Estimates from a network trained on simulations for known or invented materials

At the ML-r2SCAN with HSE06 band edges level, the AlN (0001)–ZrGa<sub>2</sub> interface (remark: this method failed a lab check) shows a Schottky barrier Φ<sub>n</sub> of 2.52 eV.